Estimated by a model fitted to DFT

* Fd-3m TiW(100) [bcc (100)] on P63/mmc Nb2GaC(0001): estimated r2SCAN+rVV10 ideal work of separation 4.29 J m-2
* TaN(11-20) (P-62m)/orthorhombic VB(010): estimated r2SCAN+rVV10 ideal work of separation 5.35 J m-2
* cubic HfN(100)/X1-La2SiO5(010): estimated r2SCAN+rVV10 (remark: this method failed a lab check: work of separation) ideal work of separation 1.28 J m-2
* fcc Pt(100)/hcp Os(10-11): estimated r2SCAN+rVV10 ideal work of separation 5.63 J m-2
* orthorhombic Mo2C(010)/cubic TmMg(110): estimated r2SCAN+rVV10 ideal work of separation 3.7 J m-2
* orthorhombic Co2Si(001)/tetragonal TiSb2(112): estimated r2SCAN+rVV10 ideal work of separation 2.32 J m-2
* D022 NbGa3(001)/hexagonal AuSn(0001): estimated r2SCAN+rVV10 ideal work of separation 2.23 J m-2
* hexagonal TaB2(0001)/α-Pt2Si(100): estimated r2SCAN+rVV10 ideal work of separation 4.59 J m-2
* P6/mmm YbSi2(10-11) on Pnma La2TiO5(001): estimated r2SCAN+rVV10 (remark: this method failed a lab check: work of separation) ideal work of separation 1.25 J m-2
* monoclinic ZrSe3(001)/hexagonal MnTe(10-12): estimated r2SCAN+rVV10 ideal work of separation 0.33 J m-2
* Cmcm ScGe2(001) on P63/m Ti3Se4(10-10): estimated r2SCAN+rVV10 ideal work of separation 1.38 J m-2
* cubic FeRh(110)/tetragonal CuGaS2(110): estimated r2SCAN+rVV10 (remark: this method failed a lab check: work of separation) ideal work of separation 2 J m-2